A machine-learned model estimated all of the following values to approximate the stated functional; they are not calculations or measurements. Some random noise has been added.

Entry for an overlayer of Ir(001) on ZrSiO4(100) (zircon structure) with O impurities at 1.3e15 cm⁻² at the buried interface (remark: not checked against measurements): ML-r2SCAN impurity-modified work of separation = 0.2 J/m².
Going by ML-HSE06, the pairing energy (isolated neutral defects minus neutral pair, positive if bound) for interstitial Hf and Pt occupying one Si site in adjacent positions in the SiGe (F-43m) lattice should be 1.8 eV.
Modelling the 1NN complex of the Ni_Si substitutional defect with Ag occupying one Ge site in SiGe with ML-HSE06, one finds that the pair binding energy (neutral charge states, negative if unbound) is 0.6 eV.
The short answer is that the ML-r2SCAN relaxed interfacial work of separation for C49-type HfSi2(101) covered first with Cl at a coverage of 0.95 ML and then with Al(111) (remark: not checked against measurements) is about 0.83 J/m².
For an extra Mo atom between lattice sites at an interface site in the Pt (fcc)/Si(001) stack (remark: an idealized interface), the ML-r2SCAN bulk-to-interface transfer energy (dopant energy at the best interface site minus that in the semiconductor) is -1.9 eV.
Note on an interface holding 8.5 atoms/nm² of S between Ir(001) and rock salt-type NaF(001) (remark: this method failed a lab check: a work of adhesion's change between two substrates): relaxed work of adhesion with ML-r2SCAN+rVV10 is 0.4 J/m².
The value we adopt for the ML-HSE06 pair binding energy of the first-neighbour pair formed by a single As atom replacing S and a single Cr atom replacing Mo in MoS2 (P63/mmc) (remark: all defects neutral) is about 0.5 eV.
The table lists the ML-r2SCAN bulk-to-interface segregation energy for the Sn_Si substitutional defect located at the Si(111)/Ni3Ge (Cu3Au type) boundary (remark: an idealized interface) as -0.4 eV.
The pair binding energy (energy of the isolated neutral defects minus that of the neutral pair) obtained with ML-HSE06 for the 1NN complex of substitutional Cu on the Si site with a vacancy in silicon is 1.6 eV.
For the segregation energy (final minus initial energy as the dopant leaves the semiconductor interior for the best interface site) for interstitial S at the boundary between SiGe(001) and a film of Re (remark: an idealized interface), the ML-r2SCAN value is -3.80 eV.
As for the interface between Au(111) and rock salt-type TiN(110) containing B at 2.0 atoms per nm² (remark: not checked against measurements), the relaxed separation work (lower of the values for leaving the impurity on the film or on the substrate) with ML-r2SCAN comes out at 2.0 J/m².
Q: What is the ML-HSE06 neutral-state binding energy for a complex of one B atom in place of a host Hf atom and one Pd atom in an interstitial position at nearest-neighbour separation in monoclinic HfO2? A: 5.8 eV.
This section concerns one Ge atom in place of a host Si atom sitting between the ZrSi2 film and the Si(110) surface (remark: an idealized interface), whose dopant segregation energy (best interface site relative to the semiconductor interior, negative if the interface is preferred) in ML-r2SCAN is -0.3 eV.
Result for the B2SbV complex in Si (Fd-3m), ML-HSE06 level, total neutral-cluster binding energy: about 2.8 eV.
In the ML-r2SCAN description of Pb on Si(001) with Mg on a host lattice site at the interface (remark: an idealized interface), the dopant segregation energy is -2.02 eV.
For the relaxed work of separation (cost per unit area of detaching the film, with the impurity on the more favourable face) for a film of In(101) on VSi-ended V3Si(001) (A15 structure) with 9.2 atoms of N per square nanometre at the interface (remark: this method has passed no lab check, and failed one on pairs that react), the ML-r2SCAN+rVV10 value is 1.41 J/m².
For reference, the ML-r2SCAN dopant segregation energy (best interface site relative to the semiconductor interior, negative if the interface is preferred) for the Zn_i defect at the interface of Si(001) with an overlayer of amorphous Ga2O3 (remark: an idealized interface; a learned potential made the glass) is -1.6 eV.
